ML estimates for possibly hypothetical materials (not first-principles results).

KNb0.75Sb0.25O3/SrZrO3 on LaScO3(001) | an ML model of a dielectric-dependent hybrid+SOC (remark: this method failed a lab check) | conduction-band edge of SrZrO3 above that of KNb0.75Sb0.25O3 2.51 eV
Ba8CaCdSc2Ru2Mo2O24 in Pmm2 | ML-r2SCAN+U+rVV10 | estimated bandgap 1.23 eV
crystalline Hf3TaC4/ZrO2 interface | ML-DFT-r2SCAN (remark: a learned potential made the glass; this method failed a lab check) | effective gate work function φm,eff 4.00 eV
La0.5Y0.5GaO3/BaGeO3 on LSAT(001) | an ML model of a dielectric-dependent hybrid+SOC (remark: this method failed a lab check) | conduction-band edge of BaGeO3 above that of La0.5Y0.5GaO3 -3.79 eV
monolayer PtTe2/Co(0001) interface | ML-r2SCAN+rVV10 with HSE06 band edges (remark: this method failed a lab check) | electron barrier height 0.92 eV
film of cubic Ni(100) on cubic MnS(100) | ML-r2SCAN+rVV10 with HSE06 band edges (remark: this method failed a lab check) | electron barrier height 1.08 eV
TiTa3C4 (titanium tantalum carbide) in I4/mmm | ML-DFT-HSE06 | estimated bandgap 0.00 eV
NiLaV3 intermetallic in C2/m | ML-r2SCAN+rVV10 | ΔHf 0.03 eV per atom
RbAuUTe3 in Cmcm, (001) surface | ML-r2SCAN+rVV10 | surface energy γ 0.46 J/m^2
TaV on amorphous HfO2 | ML-DFT-r2SCAN (remark: a learned potential made the glass; this method failed a lab check) | effective gate work function φm,eff 3.76 eV
Hg3Sc10Sr3Fr2Te22 in Cmm2 | ML-r2SCAN+rVV10 | estimated bandgap 0.73 eV
AlZn2Hg2AsS4 in P1 | ML-r2SCAN+rVV10 | ΔHf -0.64 eV per atom
Ti(0001)/TiO2(110) (rutile structure) stack | ML-r2SCAN+rVV10 (remark: this method failed a lab check) | work of separation (WoS) 3.63 J/m^2
ZnCdSi2Sb4 in I-4, temperature: 300 | ML-DFT-r2SCAN | isotopically pure average lattice thermal conductivity at 300 K (r2SCAN, BTE) 9.9 W m⁻¹ K⁻¹
Ti in P63/mmc, dilute Nb solute | ML-DFT-r2SCAN | solution enthalpy referenced to the pure solute element 0.39 eV
Sr5Sb2Te2 in Cmce, (100) slab | ML-r2SCAN+rVV10 | ionization energy 4.23 eV